A fitted model's guesses.

With ML-r2SCAN shifted to the HSE06 gap, we obtain for Ag3As3O6(PO4)2 (No. 14) an efficiency of an ideal solar cell 0.5 μm thick by direct absorption of 2 %.